ML-r2SCAN gives K16Se8Si7Te16Ti in Cm an electronic permittivity by r2SCAN of 4.5.
ML-HSE06 predicts that NbO6RbTe in Imma has an electronic permittivity of 3.8.
ML-r2SCAN and HSE06 predicts that KLaLiO5Ta in I4_1/a has an electronic permittivity of 3.4.
ML-HSE06 gives VPS3 (vanadium phosphorus trisulfide) in Pnnm an electronic permittivity of 6.5.
ML-r2SCAN and r2SCAN+rVV10 predicts that AsBi3Se6 in R3m has an electronic permittivity of 19.
ML-r2SCAN predicts that Br3Pb3RbS4Si in P6_3 has an electronic permittivity by r2SCAN of 5.2.
ML-r2SCAN gives AgBiO2 in C2/c an electronic permittivity by r2SCAN of 5.6.
ML-r2SCAN predicts that Li2CePuSe4 in P2/m has an electronic permittivity by r2SCAN of 6.6.
ML-HSE06 predicts that Al2TeS2 in Cc has an electronic permittivity of 5.4.
ML-r2SCAN gives O6SrTe2 in P2_1/m an electronic permittivity by r2SCAN of 4.1.
ML-r2SCAN predicts that AlCaNO in Pna2_1 has an electronic permittivity by r2SCAN of 3.9.
ML-r2SCAN predicts that AlGe9O33Sr3Ta3Ti3 in P-6c2 has an electronic permittivity of 4.1.
ML-r2SCAN gives BaLa2N6Ta2 in I4/mmm an electronic permittivity of 9.
ML-r2SCAN+U and HSE06 predicts that Cs2Rb7Np3Fe2Pb3Cl28 in P1 has an electronic permittivity of 2.9.
ML-r2SCAN predicts that β-calcium nitride has an electronic permittivity by r2SCAN of 6.0.
ML-r2SCAN gives KSbO3 in Pma2 an electronic permittivity of 3.2.
ML-HSE06 gives C22H25NO5S in P1 an electronic permittivity of 2.7.
ML-r2SCAN predicts that CoGe2O36PrSr17Ti6 in I4mm has an electronic permittivity by r2SCAN of 4.6.
ML-r2SCAN gives Ba(BF4)2 (barium tetrafluoroborate) in C2/m an electronic permittivity of 2.0.
ML-r2SCAN predicts that Zn2GaVN4 in I-4 has an electronic permittivity by r2SCAN of 7.5.
ML-r2SCAN0 predicts that O9Rb4Tc2 in C2/c has an electronic permittivity of 2.6.
ML-r2SCAN+U and HSE06 predicts that CoCr2O4 (cobalt chromite) in Cm has an electronic permittivity of 4.9.
ML-HSE06 gives Ba2Sr3Ca2Rh8W2O25 in P-1 an electronic permittivity of 6.1.
ML-r2SCAN and r2SCAN+rVV10 predicts that CuI4K5 in I4/mmm has an electronic permittivity of 3.1.
ML-r2SCAN predicts that CrP2RbS7 in C2 has an electronic permittivity by r2SCAN of 4.7.
ML-HSE06 gives BiO2 in Pna21 an electronic permittivity of 5.6.
ML-r2SCAN gives Ga3S7W2 in P-6 an electronic permittivity by r2SCAN of 7.7.
ML-r2SCAN gives LiO8Se2Y in I-4 an electronic permittivity of 3.4.
ML-r2SCAN predicts that AgMnO4 in Pnma has an electronic permittivity of 6.9.
ML-HSE06 predicts that ZnInCo3SnF15 in Cm has an electronic permittivity of 2.3.
ML-r2SCAN gives Ag2InBTe4 in I-4 an electronic permittivity by r2SCAN of 10.
ML-HSE06 gives ScOF (scandium oxyfluoride) in Pbca an electronic permittivity of 3.3.